Machine-learning estimates, not calculations

Task: estimate the ML-HSE06 result for Mo occupying one Hf site adjacent to an extra O atom between lattice sites in HfO2 (Pca21).
Answer: reaction energy gain for Mo_Hf(+2) + O_i(-2) → Mo_Hf–O_i(0) 1.13 eV